Estimates for ideal, clean interfaces

Cmcm YGe (010)/R-3m RbDyS2 (11-20) by ML-r2SCAN+rVV10 (remark: this method failed a lab check: work of separation) -> work of separation 1.15 J/m²
P63/mmc Zr (0001)/P-62m Pd2Si (10-10) by ML-r2SCAN+rVV10 -> work of separation 4.09 J/m²
P-6m2 NbN (10-11)/Fm-3m Yb (111) by ML-r2SCAN+rVV10 -> work of separation 2.28 J/m²
Pm-3m NdHg (100)/R-3m BaSiF6 (11-20) by ML-r2SCAN+rVV10 (remark: this method failed a lab check: work of separation) -> work of separation 0.71 J/m²
P63/mmc PdTe (10-11)/Cmcm CaSO4 (100) by ML-r2SCAN+rVV10 (remark: this method failed a lab check: work of separation) -> work of separation 0.29 J/m²
R-3m Bi (0001)/Fd-3m Si (100) by ML-r2SCAN+rVV10 (remark: this method failed a lab check: work of separation) -> work of separation 0.9 J/m²
Cmcm CrB (111)/P-6m2 ZrTe (10-10) by ML-r2SCAN+rVV10 -> work of separation 0.91 J/m²
Pm-3m TmIn3 (100)/I4/mmm SnF4 (001) by ML-r2SCAN+rVV10 (remark: this method failed a lab check: work of separation) -> work of separation 1.86 J/m²
P213 RhSi(100) on P21212 Pd7Se4(100) by ML-r2SCAN+rVV10 -> work of separation 2.59 J/m²
Pnma NiSi (011)/Fm-3m Rh (100) by ML-r2SCAN+rVV10 -> work of separation 4.8 J/m²
P6422 TaSi2 (0001)/P63/mmc AuSn (10-11) by ML-r2SCAN+rVV10 -> work of separation 2.21 J/m²
P42/mnm MoO2 (100)/Fm-3m Ag (100) by ML-r2SCAN+rVV10 -> work of separation 0.86 J/m²
P42/mnm MoO2 (101)/P6/mmm LaGa2 (0001) by ML-r2SCAN+rVV10 -> work of separation 2.94 J/m²
P-3m1 Ti2O (01-11)/Fm-3m Cu (111) by ML-r2SCAN+rVV10 -> work of separation 3.14 J/m²
R-3m RbTbSe2 (10-11)/I-42d AgGaSe2 (110) by ML-r2SCAN+rVV10 -> work of separation 0.36 J/m²
P63/mmc MoS2(0001) on P63mc GaN(0001)B by ML-r2SCAN+rVV10 -> work of separation 0.49 J/m²